Neural-network predictions for materials that may not exist (not calculations).

We ran ML-r2SCAN+U and HSE06 on CaY6Cr2IrO16 (space group R-3) and found that its high-frequency dielectric constant is 5.04.
When GaGeS3 (space group P-31m, No. 162) is calculated with ML-HSE06, the high-frequency dielectric constant is 6.76.
We ran ML-r2SCAN on Ca2Si4HgAs7 (space group P2_1/c, No. 14) and found that its high-frequency dielectric constant ε∞ (r2SCAN) is 11.4.
We ran ML-r2SCAN on Cs3Rb2Sn2Bi3Te9 (space group R3, No. 146) and found that its high-frequency dielectric constant is 9.3.
We ran ML-HSE06 on HoMoO4Cl (space group P-42m, No. 111) and found that its high-frequency dielectric constant is 3.36.
We ran ML-r2SCANh on Ba6LaTaPoO12 (space group P3, No. 143) and found that its high-frequency dielectric constant is 3.99.
We ran ML-r2SCAN on K2ZnTiSe3S (space group P-1, No. 2) and found that its high-frequency dielectric constant ε∞ (r2SCAN) is 4.51.
When RbTlS (space group P3m1, No. 156) is calculated with ML-HSE06, the high-frequency dielectric constant is 5.24.
We ran ML-r2SCAN+U and HSE06 on Ge2Si2O7 (space group P2_1, No. 4) and found that its high-frequency dielectric constant is 2.66.
We ran ML-r2SCAN on MgGeF4 (space group C2, No. 5) and found that its high-frequency dielectric constant ε∞ (r2SCAN) is 2.36.
When HgInGaTe4 (space group P2_12_12_1, No. 19) is calculated with ML-r2SCAN, the high-frequency dielectric constant is 10.0.
We ran ML-r2SCAN on SnMg2O4 (space group P4122) and found that its high-frequency dielectric constant ε∞ (r2SCAN) is 3.25.
When Cs5Fe3Sb2S10 (space group P1, No. 1) is calculated with ML-HSE06, on the structure from r2SCAN+U, the high-frequency dielectric constant is 4.36.
When KGdTe2 (space group R-3m, No. 166) is calculated with ML-HSE06, the high-frequency dielectric constant is 5.89.
We ran ML-r2SCAN+rVV10 and HSE06 on Rb2MnS2 (space group Ibam) and found that its high-frequency dielectric constant is 3.54.
We ran ML-HSE06 on PbCr(NO4)2 (space group C2/m, No. 12) and found that its high-frequency dielectric constant is 3.58.
When ZnV2O6 (space group P42/nnm) is calculated with ML-HSE06, the high-frequency dielectric constant is 5.67.
We ran ML-r2SCAN on NaBaNdWO6 (space group P2_1, No. 4) and found that its high-frequency dielectric constant ε∞ (r2SCAN) is 4.07.
We ran ML-r2SCAN and HSE06 on AgIrS2 (space group Imm2, No. 44) and found that its high-frequency dielectric constant is 10.1.
We ran ML-r2SCAN on Rb12Al3In11O26 (space group R3, No. 146) and found that its high-frequency dielectric constant ε∞ (r2SCAN) is 3.34.
We ran ML-HSE06 on SrSiN2 (space group Cmce, No. 64) and found that its high-frequency dielectric constant is 4.37.
When C10H9ClN4OS (space group P-1, No. 2) is calculated with ML-HSE06, the high-frequency dielectric constant is 3.06.
When LiBa2ReO6 (space group I4/m, No. 87) is calculated with ML-r2SCAN, the high-frequency dielectric constant ε∞ (r2SCAN) is 4.49.
We ran ML-HSE06 on orthorhombic CsAgCl2 and found that its high-frequency dielectric constant is 3.02.
We ran ML-HSE06 on magnesium hydroxide (space group P2_12_12_1, No. 19) and found that its high-frequency dielectric constant is 2.42.
When GdLu2Al5O12 (space group I-42d, No. 122) is calculated with ML-r2SCAN+rVV10 and HSE06, the high-frequency dielectric constant is 3.45.
We ran ML-HSE06 on HgBeS2 (space group F-43m, No. 216) and found that its high-frequency dielectric constant is 6.45.
We ran ML-r2SCAN on Ge2SeTe (space group I-42d) and found that its high-frequency dielectric constant ε∞ (r2SCAN) is 18.6.
When C6H5BrN2 (space group Fmm2) is calculated with ML-HSE06, the high-frequency dielectric constant is 2.97.
We ran ML-r2SCAN on Er2MgTe4 (space group Fd-3m) and found that its high-frequency dielectric constant ε∞ (r2SCAN) is 6.96.
When KAg3Be2F8 (space group Ima2, No. 46) is calculated with ML-r2SCAN, the high-frequency dielectric constant is 2.51.
When TlAlF6 (space group R-3, No. 148) is calculated with ML-r2SCAN, the high-frequency dielectric constant ε∞ (r2SCAN) is 2.42.